Surrogate-model predictions

Task: estimate the ML-estimated r2SCAN+rVV10 result for Pm(0001) grown on Ti$_{8}$C$_{5}$(01$\bar{1}$2).
Answer: W$_{sep}$ 2.6 J m⁻²

Task: estimate the ML-estimated r2SCAN+rVV10 result for Cu$_{3}$Au(111) deposited on SnO$_{2}$(101) (remark: this method failed a lab check: a work of adhesion's change between two substrates).
Answer: W$_{sep}$ 1.8 J m⁻²

Q: What does ML-estimated r2SCAN+rVV10 give for NaBr(110) grown on GaAs(110)?
A: The W$_{sep}$ is 0.6 J m⁻².

Q: What does ML-estimated r2SCAN+rVV10 give for Ca$_{2}$AsI(0001) grown on KLaO$_{2}$(0001)?
A: The W$_{sep}$ is 0.2 J m⁻².

Task: estimate the ML-estimated r2SCAN+rVV10 result for TaSi$_{2}$(10$\bar{1}$0) grown on MnPt(101).
Answer: W$_{sep}$ 3.2 J m⁻²

Q: What does ML-estimated r2SCAN+rVV10 give for Al(111) grown on MgTe$_{2}$(100) (remark: this method failed a lab check: work of separation)?
A: The W$_{sep}$ is 0.9 J m⁻².

Q: What does ML-estimated r2SCAN+rVV10 give for Pbca HfO2(010) on R-3m Sb2Te2Se(0001)?
A: The W$_{sep}$ is 0.4 J m⁻².

Task: estimate the ML-estimated r2SCAN+rVV10 result for Rb$_{2}$Te(110) grown on CdO(100).
Answer: W$_{sep}$ 0.4 J m⁻²

Q: What does ML-estimated r2SCAN+rVV10 give for IrO$_{2}$(100) grown on TaB(010)?
A: The W$_{sep}$ is 5.8 J m⁻².

Q: What does ML-estimated r2SCAN+rVV10 give for LaMg$_{3}$(110) grown on Nb(110)?
A: The W$_{sep}$ is 2.5 J m⁻².

Task: estimate the ML-estimated r2SCAN+rVV10 result for RuAl(110) on ZnF2(100) (rutile structure) (remark: this method has passed no lab check, and failed one on pairs that react).
Answer: W$_{sep}$ 0.9 J m⁻²

Task: estimate the ML-estimated r2SCAN+rVV10 result for Ta$_{2}$C(0001) grown on CaSO$_{4}$(001) (remark: this method failed a lab check: work of separation).
Answer: W$_{sep}$ 0.7 J m⁻²

Q: What does ML-estimated r2SCAN+rVV10 give for Pm-3m LiTl(111) on R-3m BaSiF6(11-20) (remark: this method failed a lab check: work of separation)?
A: The W$_{sep}$ is 0.7 J m⁻².

Q: What does ML-estimated r2SCAN+rVV10 give for Pm-3m ZrRh3(111) on P63/mmc CrSb(0001)?
A: The W$_{sep}$ is 3.2 J m⁻².

Task: estimate the ML-estimated r2SCAN+rVV10 result for Fm-3m TaC(100) on I41/a CaMoO4(112) (remark: this method failed a lab check: work of separation).
Answer: W$_{sep}$ 1.1 J m⁻²

Q: What does ML-estimated r2SCAN+rVV10 give for ZrSi(111) grown on ZrSi$_{2}$(010)?
A: The W$_{sep}$ is 3 J m⁻².